# Properties predicted by machine learning

ML-r²SCAN with HSE06's shift predicts that amorphous B67Si33 oxynitride with 34% N (remark: a learned potential made the glass; this method failed a lab check) has a predicted optical band gap (Tauc) of 5.25 eV.
ML-r²SCAN with HSE06's shift gives W-Hf-Y-O glass (cation ratio W:Hf:Y = 47:41:12) (remark: a learned potential made the glass; this method failed a lab check) a predicted optical band gap (Tauc) of 4.22 eV.
ML-r²SCAN with HSE06's shift gives amorphous Sn59Zr23Sr18 oxide (remark: a learned potential made the glass; this method failed a lab check) a predicted optical band gap (Tauc) of 3.46 eV.
ML-r²SCAN with HSE06's shift predicts that Si-doped La₂O₃ glass (16 cation % Si) (remark: a learned potential made the glass; this method failed a lab check) has a predicted optical band gap (Tauc) of 5.20 eV.
ML-r²SCAN with HSE06's shift gives amorphous Ta56Si23Hf21 oxide (remark: a learned potential made the glass; this method failed a lab check) a predicted optical band gap (Tauc) of 4.92 eV.
ML-r²SCAN with HSE06's shift gives amorphous As33Si67 (remark: a learned potential made the glass; this method failed a lab check) a predicted optical band gap (Tauc) of 1.34 eV.
ML-r²SCAN with HSE06's shift predicts that germanium-antimony-selenium glass (61 at.% Ge, 26 at.% Sb and 13 at.% Se) (remark: a learned potential made the glass; this method failed a lab check) has a predicted optical band gap (Tauc) of 0.27 eV.
ML-r²SCAN with HSE06's shift gives Ta-doped ZrO₂ glass (9 cation % Ta) (remark: a learned potential made the glass; this method failed a lab check) a predicted optical band gap (Tauc) of 4.96 eV.